Estimated by a model fitted to DFT

Formula  Symmetry  Case  Method  Remark  Transition level (4+/3+) above Ev [eV]
hafnium dioxide  Pca21  silicon-bromine pair (Si_Hf–Br_O)  ML-HSE  shallow levels aren't counted  0.47